{"compound": "amorphous Pb75Al25 oxide", "method": "ML-r2SCAN+rVV10", "remark": "a learned potential made the glass", "ΔEf [eV/atom]": -1.74}
{"compound": "rhombohedral Mn₃Sb₁₇Te₆", "space_group": "No. 166", "method": "ML-r2SCAN+rVV10", "predicted electronic band gap [eV]": 0.00}
{"compound": "tetragonal Sc₃TiIr₄", "space_group": "No. 123", "system": "(1 0 1) facet", "method": "ML-r2SCAN", "γ_surf [J/m²]": 2.15}
{"compound": "orthorhombic Fe₃CuAl₂", "space_group": "No. 38", "system": "migration of the Fe interstitial, path: the easiest", "method": "ML-r2SCAN on a learned potential's paths", "migration energy barrier [eV]": 0.39}
{"compound": "monoclinic Nb₇Mn₆Fe₂", "space_group": "No. 10", "system": "(1 0 -1) facet", "method": "ML-r2SCAN", "γ_surf [J/m²]": 2.37}
{"compound": "Pnma Sr₂Si (100)/P4₂/mnm TiO₂ (100)", "method": "ML-r2SCAN+rVV10", "remark": "this method failed a lab check", "work of separation per unit area [J/m²]": 1.14}
{"compound": "ReAsP3", "space_group": "P-1", "system": "Re migration by the interstitial mechanism, charge: 2, path: the easiest", "method": "ML-r2SCAN on a learned potential's paths", "migration energy barrier [eV]": 1.64}
{"compound": "amorphous 75.4TeO₂·15.6Bi₂O₃·4.2Ga₂O₃·4.8SiO₂", "method": "ML-r2SCAN", "remark": "a learned potential made the glass", "static dielectric constant": 21.4}
{"compound": "monoclinic LiNb₃O₈", "space_group": "No. 14", "method": "ML-r2SCAN+U", "modulus of rigidity [GPa]": 58}
{"compound": "bilayer LaI2", "method": "ML-r2SCAN+rVV10", "remark": "this method failed a lab check", "separation energy per unit area [J/m²]": 0.211}
{"compound": "AlAs₀.₅P₀.₅–Al₀.₀₆₂₅Ga₀.₉₃₇₅As₀.₂₅P₀.₇₅ heterointerface grown on AlAs₀.₉₃₇₅P₀.₀₆₂₅(001)", "method": "ML-HSE06 + SOC", "remark": "this method failed a lab check", "valence-band edge of the first layer above that of the second layer [eV]": -0.50}
{"compound": "YGaMoO6", "space_group": "P-31c", "system": "(2-1-12) surface", "method": "ML-r2SCAN", "γ_surf [J/m²]": 0.90}
{"compound": "amorphous Ni79Ti16Nb5 oxide", "method": "ML-r2SCAN+rVV10", "remark": "a learned potential made the glass", "mass per unit volume [g/cc]": 5.31}
{"compound": "amorphous 37.9P₂O₅·52.4HfO₂·9.7SiO₂", "method": "ML-r2SCAN+rVV10", "remark": "a learned potential made the glass", "Young's modulus E [GPa]": 69}
{"compound": "triclinic MgMoF₆", "space_group": "No. 2", "method": "ML-r2SCAN+U and HSE06", "low-frequency dielectric constant": 5.27}
{"compound": "ZnScGaO4", "space_group": "P4322", "method": "ML-r2SCAN", "B0 [GPa]": 181}
{"compound": "orthorhombic ZnGeAsP", "space_group": "No. 24", "system": "Nb-on-Ge substitution", "method": "ML-DD-RSH-CAM", "remark": "further charges may be stable", "(1+/0) donor level above the valence band [eV]": 0.39}
{"compound": "Ba4GaO", "space_group": "Pmn21", "method": "ML-HSE06", "predicted electronic band gap [eV]": 0.00}
{"compound": "cubic CaSrMgGa", "space_group": "No. 216", "method": "ML-r2SCAN", "unscreened plasma frequency [eV]": 4.62}
{"compound": "tetragonal Ba₂LaSi₂O₂N₂F₅", "space_group": "No. 82", "method": "ML-r2SCAN", "predicted electronic band gap [eV]": 4.07}
{"compound": "Pbcm TlF (100)/R-3m NaInS₂ (10-14)", "method": "ML-r2SCAN+rVV10", "remark": "this method failed a lab check", "work of separation per unit area [J/m²]": 0.32}
{"compound": "amorphous 63.9Al₂O₃·36.1CaO", "method": "ML-r2SCAN+rVV10", "remark": "a learned potential made the glass", "Young's modulus E [GPa]": 118}
{"compound": "tetragonal MgAl₂Te₄", "space_group": "No. 121", "system": "(1 0 3) facet, from the bulk band edges", "method": "ML-HSE06", "IP [eV]": 6.16}
{"compound": "BaYAgSeS2", "space_group": "Cmcm", "method": "ML-r2SCAN+rVV10", "remark": "without LO-TO splitting", "highest optical phonon frequency at Γ [cm-1]": 266}
{"compound": "triclinic Cs₂Ni₅Al₂O₆(PO₄)₂", "space_group": "No. 2", "method": "ML-r2SCAN+U+rVV10", "modulus of rigidity [GPa]": 34.5}
{"compound": "hexagonal AlSb", "space_group": "No. 186", "method": "ML-r2SCAN", "electronic contribution to the dielectric constant from r2SCAN": 10.1}
{"compound": "LaPtSn2", "space_group": "Immm", "system": "(010) surface", "method": "ML-r2SCAN+rVV10", "γ_surf [J/m²]": 1.08}
{"compound": "tetragonal Ba₃Al₁₀Ga₁₁Sb₂₁", "space_group": "No. 127", "method": "ML-r2SCAN", "mean linear CTE at 300 K [×10⁻⁶ K⁻¹]": 9.1}
{"compound": "Li2SrGeSe4", "space_group": "I-42m", "method": "ML-r2SCAN", "conduction-band effective mass [m₀]": 0.41}
{"compound": "Al2Ge3Te2", "space_group": "P-1", "method": "ML-r2SCAN+rVV10", "ΔHf [eV/atom]": -0.21}
{"compound": "amorphous Si47Hf43Ni10 oxynitride with 12% N", "method": "ML-r2SCAN+rVV10", "remark": "a learned potential made the glass", "Young's modulus E [GPa]": 109}
{"compound": "Nb2Al6Zn2Ir3Pt5", "space_group": "Pmm2", "method": "ML-r2SCAN, from the Fermi surface", "average plasma frequency [eV]": 3.62}